# Estimates from a network trained on simulations for real and hypothetical materials (not first-principles results)

With ML-r2SCAN meta-GGA, we obtain for the (100) surface of ZnSe<sub>2</sub> (zinc diselenide) (Pa-3) (from the bulk band edges) an ionization energy of 5.08 eV.
Calculations on the (010) ThCs<sub>2</sub>Se<sub>3</sub> surface (C2/m) (from the bulk band edges) with ML-HSE06 hybrid DFT yield an ionization energy of 4.74 eV.
With ML-HSE06 hybrid DFT, we obtain for the (100) CoBaOS surface (Cmcm) (from the bulk band edges) an ionization energy of 4.67 eV.
With ML-HSE06 hybrid DFT, we obtain for the (10-1) LuTbLi<sub>2</sub>O<sub>4</sub> surface (P2<sub>1</sub>) (from the bulk band edges) (remark: 4f levels left out) an ionization energy of 5.94 eV.